Machine-learning estimates, not calculations

When Si substituting for O adjacent to Mn occupying one Ga site in β-Ga2O3 is calculated with surrogate HSE06, the binding energy (positive if they attract) (Mn_Ga(-1) + Si_O(0) → Mn_Ga–Si_O(-1)) is 0.34 eV.